S on O's site in BiOCl (P4/nmm) (in the growth that favours it most) was studied in ML-r2SCAN+rVV10 with HSE06 band edges (remark: further charges may be stable), where its defect formation energy at mid-gap equals 1.72 eV.